At the ML model of a dielectric-dependent hybrid+SOC level, the junction between sodium tantalate and SrZr₀.₂₅Ti₀.₇₅O₃ (substrate: NdGaO₃(001)) (remark: this method failed a lab check) shows a hole barrier from the first layer into the second of -0.34 eV.

At the ML model of a dielectric-dependent hybrid+SOC level, the junction between Ba₀.₅Sr₀.₅Sn₀.₅Ti₀.₅O₃ and K₀.₅Na₀.₅TaO₃ (substrate: SrTiO₃(001)) (remark: this method failed a lab check) shows a hole barrier from the first layer into the second of -0.03 eV.

According to an ML model of a dielectric-dependent hybrid+SOC, β-Al1.25Ga0.75O3/β-Al0.75In0.5Ga0.75O3 on β-Ga2O3(010) (remark: this method failed a lab check) has a hole barrier from the first layer into the second of -0.10 eV.

According to an ML model of a dielectric-dependent hybrid+SOC, AgTaO3/Ba0.5Ca0.5Zr0.25Hf0.75O3 on Sr0.5Pb0.5HfO3(001) (remark: this method failed a lab check) has a hole barrier from the first layer into the second of 1.01 eV.

At the ML model of a dielectric-dependent hybrid+SOC level, the junction between strontium stannate and strontium hafnate (substrate: Ba₀.₅Sr₀.₅ZrO₃(001)) (remark: this method failed a lab check) shows a hole barrier from the first layer into the second of -0.05 eV.

At the ML model of a dielectric-dependent hybrid+SOC level, the junction between β-AlIn₀.₂₅Ga₀.₇₅O₃ and β-(Al₀.₇₅Ga₀.₂₅)₂O₃ (substrate: β-Al₀.₅Ga₁.₅O₃(001)) (remark: this method failed a lab check) shows a hole barrier from the first layer into the second of 0.19 eV.

At the ML model of a dielectric-dependent hybrid+SOC level, the junction between La₀.₅Y₀.₅GaO₃ and potassium tantalate (substrate: SrTiO₃(001)) (remark: this method failed a lab check) shows a hole barrier from the first layer into the second of 0.03 eV.

At the ML model of a dielectric-dependent hybrid+SOC level, the junction between β-AlGaO₃ and β-AlIn₀.₂₅Ga₀.₇₅O₃ (substrate: β-Al₀.₂₅Ga₁.₇₅O₃(2̄01)) (remark: this method failed a lab check) shows a hole barrier from the first layer into the second of -0.16 eV.

At the ML model of a dielectric-dependent hybrid+SOC level, KTaO3/Ba0.5Sr0.5TiO3 on SrTiO3(001) (remark: this method failed a lab check) shows a hole barrier from the first layer into the second of -0.54 eV.

According to an ML model of a dielectric-dependent hybrid+SOC, the junction between β-AlGaO₃ and β-Al₀.₇₅In₀.₅Ga₀.₇₅O₃ (substrate: β-Ga₂O₃(010)) (remark: this method failed a lab check) has a hole barrier from the first layer into the second of -0.05 eV.

At the ML model of a dielectric-dependent hybrid+SOC level, the junction between β-Al₀.₅In₀.₅GaO₃ and β-(Al₀.₇₅In₀.₂₅)₂O₃ (substrate: β-Al₀.₇₅In₀.₅Ga₀.₇₅O₃(2̄01)) (remark: this method failed a lab check) shows a hole barrier from the first layer into the second of 0.49 eV.

According to an ML model of a dielectric-dependent hybrid+SOC, Sr0.5Pb0.5HfO3/SrZrO3 on BiInO3(001) (remark: this method failed a lab check) has a hole barrier from the first layer into the second of 1.19 eV.

According to an ML model of a dielectric-dependent hybrid+SOC, the junction between calcium stannate and NaTa₀.₅Sb₀.₅O₃ (substrate: KTaO₃(001)) (remark: this method failed a lab check) has a hole barrier from the first layer into the second of -0.25 eV.

According to an ML model of a dielectric-dependent hybrid+SOC, the junction between β-Ga₂O₃ and β-AlIn₀.₂₅Ga₀.₇₅O₃ (substrate: β-In₀.₂₅Ga₁.₇₅O₃(010)) (remark: this method failed a lab check) has a hole barrier from the first layer into the second of 0.10 eV.

According to an ML model of a dielectric-dependent hybrid+SOC, the junction between β-(Al₀.₇₅Ga₀.₂₅)₂O₃ and β-Al₀.₇₅In₀.₂₅GaO₃ (substrate: β-Al₁.₅In₀.₅O₃(001)) (remark: this method failed a lab check) has a hole barrier from the first layer into the second of -0.25 eV.

At the ML model of a dielectric-dependent hybrid+SOC level, the junction between LaAl₀.₂₅Sc₀.₇₅O₃ and potassium niobate (substrate: SrTiO₃(001)) (remark: this method failed a lab check) shows a hole barrier from the first layer into the second of 0.08 eV.

At the ML model of a dielectric-dependent hybrid+SOC level, La0.5Bi0.5Ga0.75Sc0.25O3/PbGeO3 on SrTiO3(001) (remark: this method failed a lab check) shows a hole barrier from the first layer into the second of -0.05 eV.

According to an ML model of a dielectric-dependent hybrid+SOC, LaGa0.5Sc0.5O3/KNbO3 on SrZrO3(001) (remark: this method failed a lab check) has a hole barrier from the first layer into the second of -0.31 eV.

At the ML model of a dielectric-dependent hybrid+SOC level, the junction between BiAl₀.₇₅Sc₀.₂₅O₃ and BiGaO₃ (substrate: SrTiO₃(001)) (remark: this method failed a lab check) shows a hole barrier from the first layer into the second of -0.22 eV.

At the ML model of a dielectric-dependent hybrid+SOC level, the junction between PbHf₀.₂₅Ti₀.₇₅O₃ and potassium tantalate (substrate: LSAT(001)) (remark: this method failed a lab check) shows a hole barrier from the first layer into the second of 1.39 eV.

At the ML model of a dielectric-dependent hybrid+SOC level, AgNbO3/PbTiO3 on LSAT(001) (remark: this method failed a lab check) shows a hole barrier from the first layer into the second of -0.21 eV.

At the ML model of a dielectric-dependent hybrid+SOC level, the junction between potassium tantalate and sodium niobate (substrate: LaScO₃(001)) (remark: this method failed a lab check) shows a hole barrier from the first layer into the second of -0.19 eV.

At the ML model of a dielectric-dependent hybrid+SOC level, the junction between yttrium indium oxide and potassium niobate (substrate: Ba₀.₅Pb₀.₅TiO₃(001)) (remark: this method failed a lab check) shows a hole barrier from the first layer into the second of 0.04 eV.

According to an ML model of a dielectric-dependent hybrid+SOC, the junction between BiAl₀.₇₅Lu₀.₂₅O₃ and Ba₀.₅Sr₀.₅Hf₀.₂₅Sn₀.₇₅O₃ (substrate: PbSnO₃(001)) (remark: this method failed a lab check) has a hole barrier from the first layer into the second of 1.07 eV.